C6H4CdN4S2 (P21/m) by ML-r²SCAN+rVV10 -> shear modulus 6.4 GPa